Machine-learning estimates, not calculations

With estimated HSE06, we obtain for La on Zr's site next to interstitial O in monoclinic ZrO2 (remark: shallow levels aren't counted) a +1/-1 thermodynamic level (from VBM) of 1.29 eV.
Calculations on a Cr_i interstitial paired with an O_i interstitial in wurtzite AlN (space group P63mc) with ML-HSE06 (remark: shallow levels aren't counted) yield a transition level above valence band (0/-1) of 3.31 eV.
With estimated HSE06, we obtain for Zr occupying one La site and the In-on-La substitution on neighbouring sites in hexagonal La2O3 (space group P-3m1) (remark: shallow levels aren't counted) a thermodynamic -2/-3 level above the valence band of 4.95 eV.
Calculations on the nearest-neighbour configuration of the Y-on-Si substitution and one B atom in place of a host Si atom in β-Si3N4 with surrogate HSE06 (remark: shallow levels aren't counted) yield a thermodynamic charge transition level (-1/-2) from the valence band of 2.04 eV.
With ML-HSE06, we obtain for a complex of aluminum replacing a zirconium atom and germanium replacing a hafnium atom in HfZrO4 (space group Pc) (an ordered alloy) (remark: shallow levels aren't counted) a E(-1/-3) − E_VBM of 4.35 eV.
With estimated HSE06, we obtain for interstitial Co as a nearest neighbour of Fe at an interstitial site in bixbyite Sc2O3 (remark: shallow levels aren't counted) a ε(0/-1) above the valence band maximum of 5.16 eV.
With ML-estimated HSE06, we obtain for the Lu_Hf-Na_i complex in monoclinic HfO2 (remark: shallow levels aren't counted) an energy of the +1/0 transition above the valence band top of 0.29 eV.
Calculations on one O atom in place of a host N atom with a single Ta atom replacing Ga as its nearest neighbour in wurtzite GaN (space group P63mc) with ML-predicted HSE06 (remark: shallow levels aren't counted) yield a thermodynamic charge transition level (+2/+1) from the valence band of 2.19 eV.
With surrogate HSE06, we obtain for the nearest-neighbour pair of B at a site normally held by Si and an interstitial Be atom in 4H-SiC (remark: shallow levels aren't counted) a E(+1/-1) − E_VBM of 2.76 eV.
With surrogate HSE06, we obtain for the first-neighbour pair formed by the Hf_Ge substitutional defect and the Mg-on-Ge substitution in α-quartz GeO2 (space group P3121) (remark: shallow levels aren't counted) a ε(0/-1) above the valence band maximum of 2.85 eV.
With ML-predicted HSE06, we obtain for an extra Cu atom between lattice sites and one Al atom in place of a host Ti atom side by side in anatase TiO2 (space group I41/amd) (remark: shallow levels aren't counted) a thermodynamic charge transition level (+2/+1) from the valence band of 0.73 eV.
Calculations on Mg at a site normally held by Sr adjacent to the N interstitial in tetragonal SrTiO3 (space group I4/mcm) with ML-HSE06 (remark: shallow levels aren't counted) yield a (+1/0) level measured from the valence band maximum of 1.94 eV.
With ML-HSE, we obtain for a defect pair of a F substitutional on Ge and a vanadium substitutional on Ge in zinc-blende SiGe (atomically ordered alloy) (remark: shallow levels aren't counted) a (2+/0) defect level above the top of the valence band of 0.47 eV.
With estimated HSE06, we obtain for the Cl interstitial and interstitial Ni side by side in diamond cubic Si (space group Fd-3m) (remark: shallow levels aren't counted) a position of the +1/0 level above the VBM of 1.02 eV.
With estimated HSE06, we obtain for a complex of carbon replacing a selenium atom and zirconium replacing a zinc atom in zinc-blende ZnSe (remark: shallow levels aren't counted) a position of the +1/0 level above the VBM of 0.29 eV.
Calculations on the nearest-neighbour configuration of the Co_i defect and Y on the Ca sublattice in fluorite CaF2 with ML-predicted HSE06 (remark: shallow levels aren't counted) yield a +2/+1 ionization level above the VBM of 6.43 eV.
With surrogate HSE06, we obtain for Ag in place of one C atom paired with a H_i interstitial in diamond (C) (remark: shallow levels aren't counted) a ε(0/-1) above the valence band maximum of 2.07 eV.
Calculations on Cd on Ga's site next to interstitial Cr in zinc-blende GaAs with ML-predicted HSE06 (remark: shallow levels aren't counted) yield a position of the +1/0 level above the VBM of 0.47 eV.
Calculations on the Zn_Si-V_O pair in alpha-quartz SiO2 with ML-estimated HSE06 (remark: shallow levels aren't counted) yield a +1/0 ionization level above the VBM of 1.65 eV.
With estimated HSE06, we obtain for the V_B defect paired with Ta at a site normally held by B at nearest-neighbour distance in h-BN (remark: shallow levels aren't counted) a E(+2/+1) − E_VBM of 0.29 eV.
Calculations on a single N atom replacing O and Si at a site normally held by N side by side in orthorhombic Si2N2O with ML-estimated HSE06 (remark: shallow levels aren't counted) yield a transition level above valence band (+3/+2) of 0.37 eV.
With ML-estimated HSE06, we obtain for Ba on the Zn sublattice next to the Be-on-In substitution in InGaZnO4 (space group P2/m) (an ordered alloy) (remark: shallow levels aren't counted) an energy of the 0/-1 transition above the valence band top of 1.15 eV.
Calculations on a pair made of a Cr interstitial defect and a vanadium interstitial defect in zinc-blende ZnS with estimated HSE06 hybrid DFT (remark: shallow levels aren't counted) yield a transition level above valence band (+4/+3) of 0.2 eV.
With surrogate HSE06, we obtain for C on O's site next to interstitial Cu in alpha-Al2O3 (space group R-3c) (remark: shallow levels aren't counted) a location of ε(-1/-3) above the valence band edge of 8.07 eV.